Zn₅CuRh₆ (Immm) | ML-r2SCAN | real relative permittivity (n² − k²) at 633 nm: -2.9
LaGeBO₅ (P3₁), Ge vacancy, in the growth that favours it most | ML-r2SCAN with HSE06 band edges (remark: further charges may be stable) | E_form at the VBM (q = +2): 1.76 eV